ML estimates for possibly hypothetical materials (not first-principles results):

ML-r2SCAN+rVV10 run on (110)-oriented ordered CrInTe0.5Se1.5S surface (P1, no. 1) finished: surface energy γ = 0.62 J/m²
ML-r2SCAN+rVV10 run on amorphous Li76Ti24 oxide (remark: a learned potential made the glass) finished: volumetric mass density = 2.88 g/cm³